Rough figures, taken from calculations and perturbed at random

crystal; symmetry; system; method; remark; result
beta-Ga₂O₃; C2/m; V_{O}-Zn_{Ga}; approximate HSE06; -; (-/+) charge transition level above the VBM 3.45 eV
HfZrO₄; Pc; Hᵢ-W_{Hf}, long-range-ordered alloy; approximate HSE06; -; (+/2+) charge transition level above the VBM 3.23 eV
cubic diamond (C); -; Cᵢ-P_{C}; approximate HSE06; P_C–C_i(+1) is lower with its parts further apart; (+/2+) charge transition level above the VBM -0.43 eV
Si₂N₂O; Cmc2₁; N_{O}-Al_{Si}; approximate HSE06; -; (2-/-) charge transition level above the VBM 3.54 eV
ferroelectric orthorhombic HfO₂; -; Ti_{Hf}-F_{O}; approximate HSE06; -; (+/2+) charge transition level above the VBM 0.56 eV
tetragonal SrTiO₃; -; Hᵢ-Hᵢ; approximate HSE06; "sensitive to the host's soft mode; the perfect host can distort, which the reference lacks; at or just beyond a band edge in HSE06"; (0/2+) charge transition level above the VBM 3.4 eV
cubic BN; -; point defect V_{B}; approximate HSE06; -; (2-/-) charge transition level above the VBM 2.65 eV
4H-SiC; P63mc; interstitial N next to interstitial O; approximate HSE06; "N_i–O_i can rearrange into a lower defect; the host may rearrange around N_i–O_i(+1)"; (+/2+) charge transition level above the VBM 0.03 eV